Machine-learning estimates, not calculations

compound, functional, remark, work of separation W_sep [J m⁻²]
hexagonal Co(10-10)/Sm2O2S(0001), surrogate r²SCAN+rVV10, this method failed a lab check: work of separation, 1.63
Pbcn Mo2C(101) on Pnnm RuAs2(010), surrogate r²SCAN+rVV10, this method failed a lab check: work of separation, 2.68
Be(0001)/Ir(110), surrogate r²SCAN+rVV10, -, 5.24
Mo(110)/Mo3Ge(110), surrogate r²SCAN+rVV10, -, 4.95
Sc2S3(001)/cubic CdS(110), surrogate r²SCAN+rVV10, -, 0.61
hexagonal Co(10-11)/CaCrO4(101), surrogate r²SCAN+rVV10, this method failed a lab check: work of separation, 1.66
P4/mbm V3B2(100) on Fd-3m ZnGa2O4(100), surrogate r²SCAN+rVV10, this method failed a lab check: work of separation, 4.11
bcc W(111)/VRh3(110), surrogate r²SCAN+rVV10, -, 6.07
VB2(10-12)/In(001), surrogate r²SCAN+rVV10, -, 2.46
TaN(10-11) [P-6m2]/CoGe2(110), surrogate r²SCAN+rVV10, -, 3.8
ZrGe2(001)/Sc5Ge3(10-10), surrogate r²SCAN+rVV10, -, 2.61
La(001) on Ti2N(110) (anti-rutile structure), surrogate r²SCAN+rVV10, "this method has passed no lab check, and failed one on pairs that react", 2.47
Pnma Ni2Si(001) on Fd-3m Bi2Ir2O7(110), surrogate r²SCAN+rVV10, -, 3.3
AlInAs2(100) [zincblende (110)]/Sr3SiO(100), surrogate r²SCAN+rVV10, -, 0.97
Zr5Al3C(10-11)/Pt(100), surrogate r²SCAN+rVV10, -, 5.41
NiGe(001)/HfSi2(010), surrogate r²SCAN+rVV10, -, 3.05